Approximate values from a learned model for materials that may not exist:

Calculations on orthorhombic CuLa2Sn6(010) surface (space group Cmmm, #65) with ML-r2SCAN meta-GGA yield an E_surf of 0.82 J/m^2. Calculations on the GaSb/ZnMgTe (Zn content 50%) heterojunction on a (110) GaSb substrate with ML-HSE06 + SOC (remark: this method failed a lab check) yield a conduction-band offset (second layer minus the first layer) of 0.73 eV.